Compound	Space group	Case	Theory	κph with boundary scattering for 100 nm grains [W/(m K)]
Cs3InO3	P21/c, #14	at 300 K	ML-r2SCAN+rVV10	0.63